Surrogate-model predictions

At the estimated hybrid DFT (HSE06) level, a Si(In)-Sn(Zn) pair in InGaZnO4 (P2/m) (ordered alloy structure) shows an Eb for EF = Ev + Eg/2 (isolated defects minus complex) of -0.4 eV.
According to ML-hybrid DFT (HSE06), a Sc(B)-Cl(i) pair in hexagonal BN has an Eb for (Sc(B)–Cl(i))^{-} from Sc(B)^{0} + Cl(i)^{-} (isolated defects minus complex) of 1.57 eV.